Approximate values from a learned model for known or invented materials (not first-principles results)

Formula & Space group & Case & Theory & Remark & Transition level above valence band (+1/0) [eV] \\
\hline
Nd$_3$ONSe$_2$ & C2/m & oxygen antisite on the selenium site (OSe) & ML-r2SCAN with HSE06 band edges & further charges may be stable; 4f levels left out & 0.29 \\
Y$_3$Cu$_3$Sb$_4$ & I$\bar{4}$3d & silver-on-yttrium substitution (AgY) & ML-r2SCAN with HSE06 band edges & further charges may be stable & 0.02 \\